Estimated by a model fitted to DFT

* Fd-3m Gd2Sn2O7(110) covered by Fm-3m PbF2(110): ML-r2SCAN+rVV10 separation work 0.8 J m⁻²
* Fd-3m Si(100) covered by P6_3mc MgTe(10-10): ML-r2SCAN+rVV10 separation work 0.9 J m⁻²
* R-3m KSmS2(0001) covered by R-3m Sb(0001): ML-r2SCAN+rVV10 (remark: this method failed a lab check: work of separation) separation work 0.2 J m⁻²
* P-4m2 HgCdTe2(100) [zincblende (110)] covered by P-3m1 Ti2O(0001): ML-r2SCAN+rVV10 (remark: this method failed a lab check: work of separation) separation work 2.4 J m⁻²
* Pm-3m TaIr3(100) covered by I4/mcm Ir3Si(101): ML-r2SCAN+rVV10 separation work 6 J m⁻²
* Imm2 Cu2GeTe3(010) covered by Pm-3m LaPd3(110): ML-r2SCAN+rVV10 separation work 1.8 J m⁻²
* F-43m Li2AgSb(110) covered by Pm-3m TmTl(111): ML-r2SCAN+rVV10 (remark: this method failed a lab check: work of separation) separation work 1.4 J m⁻²
* P6_3/mmc Ru(0001) covered by P-62m TaN(11-20): ML-r2SCAN+rVV10 separation work 3.1 J m⁻²